Calculated results with some random noise added

approximate HSE gives the aluminum-nitrogen pair (Al(Ga)–N(i)) in wurtzite gallium nitride (P63mc) a complex binding energy (EF = Ev + Eg/2, > 0 is attractive) of -0.03 eV.
approximate HSE gives B on C's site next to P on C's site in C (Fd-3m) a complex binding energy (EF = Ev + Eg/2, > 0 is attractive) of 0.84 eV.
approximate HSE gives B on Si's site next to S on C's site in 4H-SiC (P63mc) a complex binding energy (n-type limit, EF = Ec, > 0 is attractive) of 1.34 eV.
approximate HSE gives the titanium-oxygen pair (Ti(In)–O(i)) in bixbyite indium(III) oxide (Ia-3) a complex binding energy ((Ti(In)–O(i))^{-1} formed from Ti(In)^{+1} + O(i)^{-2}, > 0 is attractive) of 1.41 eV.
approximate HSE gives the aluminum-vacancy pair (Al(Hf)–v(O)) in polar orthorhombic hafnia (Pca21) a complex binding energy ((Al(Hf)–v(O))^{+1} formed from Al(Hf)^{-1} + v(O)^{+2}, > 0 is attractive) of 1.15 eV.
approximate HSE predicts that the antimony-antimony pair (Sb(Ge)–Sb(Ge)) in diamond-cubic germanium (Fd-3m) has a complex binding energy ((Sb(Ge)–Sb(Ge))^{0} formed from Sb(Ge)^{+1} + Sb(Ge)^{+1} + 2 e⁻, > 0 is attractive) of 0.21 eV.
approximate HSE gives N on O's site next to Si on Al's site in rhombohedral LaAlO3 (R-3c) (remark: N_O–Si_Al(+5) may not be converged) a complex binding energy (p-type limit, EF = Ev, > 0 is attractive) of -0.13 eV.
approximate HSE gives the calcium-zirconium pair (Ca(Al)–Zr(Al)) in wurtzite aluminum nitride a complex binding energy (neutral pair from neutral constituents, > 0 is attractive) of 3.95 eV.
approximate HSE gives the silicon-yttrium pair (Si(Zr)–Y(Zr)) in monoclinic zirconium dioxide (P21/c) a complex binding energy (neutral pair from neutral constituents, > 0 is attractive) of 0.32 eV.
approximate HSE predicts that the phosphorus-vacancy pair (P(Si)–v(Si)) in quartz (silica) (P3221) (remark: P_Si–v_Si(-1) has rearranged away from the named sites; the host may rearrange around P_Si–v_Si(-1)) has a complex binding energy (EF = Ev + Eg/2, > 0 is attractive) of 2.7 eV.
approximate HSE gives the nitrogen-nickel pair (N(Si)–Ni(i)) in diamond cubic silicon (Fd-3m) (remark: the host may rearrange around N_Si–Ni_i(-1)) a complex binding energy ((N(Si)–Ni(i))^{-1} formed from N(Si)^{-1} + Ni(i)^{0}, > 0 is attractive) of 0.61 eV.
approximate HSE gives the chlorine-vacancy pair (Cl(O)–v(Zn)) in wurtzite zinc oxide (P63mc) a complex binding energy ((Cl(O)–v(Zn))^{-1} formed from Cl(O)^{+1} + v(Zn)^{-2}, > 0 is attractive) of 1.76 eV.
approximate HSE gives N on O's site next to Zn on Ga's site in beta-Ga2O3 (C2/m) a complex binding energy ((N(O)–Zn(Ga))^{0} formed from N(O)^{+1} + Zn(Ga)^{-1}, > 0 is attractive) of 0.39 eV.